Q: What does ML-r2SCAN+rVV10 give for hexagonal Y3AgSnS7 (space group P63) (remark: without LO-TO splitting)?
A: The highest Γ-point phonon frequency is 393 1/cm.

Q: What does ML-r²SCAN give for the InAlP2(110)/Hf3Si2 interface?
A: The γ_int is 0.59 J m⁻².